formula  symmetry  functional  refractive index at 589 nm
BaPbHgO2Br2  Cm, #8  ML-r2SCAN+rVV10 shifted to the HSE06 gap  2.18
BaAg2SnTeSe3  P1, #1  ML-r2SCAN+rVV10 shifted to the HSE06 gap  3.23